Estimates for ideal, clean interfaces

With estimated r2SCAN+rVV10, we obtain for R-3 BaSnF6(01-12) on Fm-3m CdO(100) a work of separation W_sep of 0.42 J/m2.
With estimated r2SCAN+rVV10, we obtain for 4H SiC(0001)A with a LaH2(111) overlayer (remark: this method failed a lab check: work of separation) a work of separation W_sep of 2.5 J/m2.
Calculations on P-3m1 CaMg2Sb2(0001) on I4/mmm Sr3Ti2O7(001) with estimated r2SCAN+rVV10 yield a work of separation W_sep of 1.2 J/m2.
Calculations on GeF2(101) with a tetragonal GeO2(101) overlayer with estimated r2SCAN+rVV10 yield a work of separation W_sep of 0.8 J/m2.
With estimated r2SCAN+rVV10, we obtain for cubic ZnS(100) with a Bi2TeO6(010) overlayer a work of separation W_sep of 1.64 J/m2.
Calculations on LaP(100) with an AlN(10-10) overlayer with estimated r2SCAN+rVV10 yield a work of separation W_sep of 1.11 J/m2.
With estimated r2SCAN+rVV10, we obtain for P4/mmm TaRu(101) on Pnma Co2Si(101) a work of separation W_sep of 5 J/m2.
With estimated r2SCAN+rVV10, we obtain for I4/m Ba2CaWO6(110) on F-43m GaAs(110) a work of separation W_sep of 0.82 J/m2.
Calculations on P6/mmm YGa2(10-11) on P6/mmm YSi2(11-20) with estimated r2SCAN+rVV10 yield a work of separation W_sep of 1.59 J/m2.
Calculations on Fm-3m BaF2(111) on R-3m YOF(0001) with estimated r2SCAN+rVV10 yield a work of separation W_sep of 0.53 J/m2.
With estimated r2SCAN+rVV10, we obtain for Al4CO4(110) with a CoSn(0001) overlayer (remark: this method failed a lab check: work of separation) a work of separation W_sep of 1.06 J/m2.
Calculations on MgMoN2(0001) with a TaO2(101) overlayer with estimated r2SCAN+rVV10 (remark: this method failed a lab check: work of separation) yield a work of separation W_sep of 1.85 J/m2.
With estimated r2SCAN+rVV10, we obtain for TmTl(110) with a Ni2In3(10-10) overlayer a work of separation W_sep of 2.2 J/m2.
With estimated r2SCAN+rVV10, we obtain for Hf(10-11) with a Ti3SiC2(10-12) overlayer a work of separation W_sep of 4.09 J/m2.
Calculations on I4/mmm WSi2(001) on Pnma SrSnO3(001) with estimated r2SCAN+rVV10 (remark: this method failed a lab check: work of separation) yield a work of separation W_sep of 2.51 J/m2.
With estimated r2SCAN+rVV10, we obtain for ZrN(100) with a Zr2Se(100) overlayer a work of separation W_sep of 1.46 J/m2.
With estimated r2SCAN+rVV10, we obtain for Zr2Se(100) with a DyH2(110) overlayer a work of separation W_sep of 1.29 J/m2.
Calculations on B(11-20) with a LaNi2(110) overlayer with estimated r2SCAN+rVV10 (remark: this method failed a lab check: work of separation) yield a work of separation W_sep of 4.22 J/m2.
With estimated r2SCAN+rVV10, we obtain for InP(100) with a TiAlN2(110) [rock salt (100)] overlayer (remark: this method failed a lab check: work of separation) a work of separation W_sep of 1.21 J/m2.
With estimated r2SCAN+rVV10, we obtain for Fd-3m LaRh2(110) on R3c BiFeO3(11-20) (remark: this method failed a lab check: work of separation) a work of separation W_sep of 3.15 J/m2.
With estimated r2SCAN+rVV10, we obtain for MgI2(01-11) with a Cs2Se3(010) overlayer a work of separation W_sep of 0.23 J/m2.
Calculations on Im-3m K(100) on P-421c Pd4S(001) with estimated r2SCAN+rVV10 yield a work of separation W_sep of 1.67 J/m2.
Calculations on P63/mcm Zr5Ge3(10-10) on P21/m ZrTe3(001) with estimated r2SCAN+rVV10 yield a work of separation W_sep of 2.03 J/m2.
Calculations on AlP(100) with a TiRu(100) overlayer with estimated r2SCAN+rVV10 (remark: this method failed a lab check: work of separation) yield a work of separation W_sep of 3.36 J/m2.